Estimates for ideal, clean interfaces

crystal  functional  remark  work of separation per unit area [J m⁻²]
trigonal Ho2O2Se(0001) on top of rhombohedral MoS2(0001)  ML-r2SCAN+rVV10  -  0.38
Pnnm CuSe2(010) on I41/amd TiO2(101)  ML-r2SCAN+rVV10  this method failed a lab check: work of separation  0.45
bcc Na(110) on top of SiC(110) [F-43m]  ML-r2SCAN+rVV10  this method failed a lab check: work of separation  1.11
pyrite-type PdSb2(110) on top of cubic KCl(110)  ML-r2SCAN+rVV10  this method failed a lab check: work of separation  0.47